Machine-learning estimates, not calculations

| crystal | method | remark | interfacial work of separation [J m-2] |
|---|---|---|---|
| SiO$_2$ (111) (α-cristobalite type)/Bi (0001) interface | surrogate r2SCAN+rVV10 | this method failed a lab check: a work of adhesion's change between two substrates | 0.3 |
| cubic perovskite RbCaF$_3$ (100) grown on hexagonal SrAgP (10$\bar{1}$4) | surrogate r2SCAN+rVV10 | - | 0.9 |
| cubic HfO$_2$ (111) grown on rhombohedral NaInSe$_2$ (01$\bar{1}$2) | surrogate r2SCAN+rVV10 | - | 0.3 |
| hexagonal close-packed Lu (10$\bar{1}$0) grown on cubic HoTl (110) | surrogate r2SCAN+rVV10 | - | 2.3 |
| orthorhombic CaBr$_2$ (010) grown on cubic antiperovskite Na$_3$OCl (100) | surrogate r2SCAN+rVV10 | - | 1 |
| orthorhombic PtSi (100) grown on rhombohedral Ba$_3$Nb$_2$O$_8$ (0001) | surrogate r2SCAN+rVV10 | this method failed a lab check: work of separation | 1.2 |
| cubic Ir (110) grown on cubic LaTe (100) | surrogate r2SCAN+rVV10 | - | 3 |
| cubic MgAg (100) grown on cubic YB$_{12}$ (100) | surrogate r2SCAN+rVV10 | - | 2.4 |
| I-43d Sc4C3(110) on F-43m BN(110) | surrogate r2SCAN+rVV10 | - | 2.1 |
| Pnma Co2Si(001) on Pm-3m TiIr3(111) | surrogate r2SCAN+rVV10 | - | 4.7 |
| trigonal GeO$_2$ (10$\bar{1}$0) grown on tetragonal Ca$_3$BN$_3$ (110) | surrogate r2SCAN+rVV10 | - | 1.8 |
| cubic HfB$_{12}$ (100) grown on monoclinic HfS$_3$ (001) | surrogate r2SCAN+rVV10 | this method failed a lab check: work of separation | 0.8 |
| face-centered cubic Al (100) grown on orthorhombic Na$_2$PtO$_2$ (011) | surrogate r2SCAN+rVV10 | this method failed a lab check: work of separation | 0.6 |
| hexagonal perovskite Ba$_5$Ta$_4$O$_{15}$ (0001) grown on cubic Rb$_2$Se (111) | surrogate r2SCAN+rVV10 | - | 0.9 |
| FeB-structured TiSi (210)/Co (0001) interface | surrogate r2SCAN+rVV10 | this method has passed no lab check, and failed one on pairs that react | 3.8 |
| P4/mbm Nb3B2(100) on Fm-3m Pb(100) | surrogate r2SCAN+rVV10 | - | 2.1 |
| R-3m RbSmO2(0001) on P-421m AgYTe2(100) | surrogate r2SCAN+rVV10 | - | 0.3 |
| rhombohedral PdCoO$_2$ (01$\bar{1}$2) grown on cubic Fe$_3$O$_4$ (100) | surrogate r2SCAN+rVV10 | - | 2.5 |
| cubic Ni$_3$Ge (111) grown on cubic FeNi$_3$ (111) | surrogate r2SCAN+rVV10 | - | 4.6 |
| cubic Laves phase MgCu$_2$ (100) grown on cubic V$_3$Sb (111) | surrogate r2SCAN+rVV10 | - | 3.1 |
| rhombohedral Ni$_3$Se$_2$ (10$\bar{1}$1) grown on orthorhombic Ir$_3$Si$_4$ (100) | surrogate r2SCAN+rVV10 | - | 1.8 |
| tetragonal FePt (001) grown on NaCl-type HgPo (100) | surrogate r2SCAN+rVV10 | - | 2.9 |
| tetragonal LuVO$_4$ (110) grown on wurtzite-stannite Cu$_2$CdSiS$_4$ (110) | surrogate r2SCAN+rVV10 | - | 0.5 |
| t-ZrO$_2$ (100) grown on tetragonal BiOF (001) | surrogate r2SCAN+rVV10 | - | 0.8 |
| cubic Mo$_3$Si (111) grown on trigonal InSiTe$_3$ (0001) | surrogate r2SCAN+rVV10 | this method failed a lab check: work of separation | 2.6 |
| orthorhombic K$_2$PtS$_2$ (001) grown on zinc-blende BN (100) | surrogate r2SCAN+rVV10 | - | 0.9 |
| Fm-3m HoS(100) on P6/mmm FeSn(0001) | surrogate r2SCAN+rVV10 | - | 1.8 |
| hexagonal Hf (10$\bar{1}$0) grown on orthorhombic ScGe$_2$ (021) | surrogate r2SCAN+rVV10 | - | 3.4 |
| Fd-3m MgRh2O4(111) on Immm Na2PtO2(011) | surrogate r2SCAN+rVV10 | - | 2 |
| P63/mmc Tc(10-11) on I4/mmm Tb2O2Te(103) | surrogate r2SCAN+rVV10 | this method failed a lab check: work of separation | 1.9 |
| delafossite PtCoO$_2$ (0001) grown on cubic MgPd (111) | surrogate r2SCAN+rVV10 | - | 4.2 |
| Fm-3m Cu(111) on I-42d SiO2(110) | surrogate r2SCAN+rVV10 | this method failed a lab check: work of separation | 1.2 |